{"compound": "ZnHfTa2O8", "space_group": "C2/c", "method": "ML-DFT (r2SCAN)", "electronic permittivity": 4.70}
{"compound": "Rb2Sc2Ge5Se6S5", "space_group": "P21/m", "method": "ML-DFT (r2SCAN)", "electronic permittivity by r2SCAN": 6.27}
{"compound": "LiLa2RuO6", "space_group": "Cc", "method": "ML-DFT (r2SCAN)", "electronic permittivity": 5.66}
{"compound": "RbTmSe2", "space_group": "R-3m", "method": "ML-hybrid DFT (HSE06)", "electronic permittivity": 4.83}
{"compound": "CdV2F12", "space_group": "P21", "method": "ML-r2SCAN+U and HSE06", "electronic permittivity": 2.45}
{"compound": "K2MnNb6F18", "space_group": "R-3", "method": "ML-hybrid DFT (HSE06)", "electronic permittivity": 3.03}
{"compound": "HgGa2Si4Se2", "space_group": "P-1", "method": "ML-hybrid DFT (HSE06)", "electronic permittivity": 9.3}
{"compound": "In3YO6", "space_group": "R-3", "method": "ML-DFT (r2SCAN)", "electronic permittivity": 4.08}
{"compound": "BaSc2Se4", "space_group": "Cmcm", "method": "ML-DFT (r2SCAN)", "electronic permittivity by r2SCAN": 7.66}
{"compound": "AlZrCN", "space_group": "P-1", "method": "ML-DFT (r2SCAN)", "electronic permittivity": 9.9}
{"compound": "Sc2MoO6", "space_group": "P42/mnm", "method": "ML-HSE06, on the structure from r2SCANh", "electronic permittivity in HSE06": 5.12}
{"compound": "Ca3Zn3Cr2O12", "space_group": "P21/c", "method": "ML-DFT (r2SCAN)", "electronic permittivity by r2SCAN": 4.29}
{"compound": "LiCr(TeO3)2", "space_group": "P3", "method": "ML-hybrid DFT (HSE06)", "electronic permittivity": 3.88}
{"compound": "Ba2Be3GeSe3S3", "space_group": "I-42d", "method": "ML-DFT (r2SCAN)", "electronic permittivity by r2SCAN": 6.02}
{"compound": "SrTa2Si4O14", "space_group": "Cm", "method": "ML-DFT (r2SCAN)", "electronic permittivity by r2SCAN": 3.04}
{"compound": "Na8TmNb2VO12", "space_group": "C2", "method": "ML-hybrid DFT (HSE06)", "electronic permittivity": 3.35}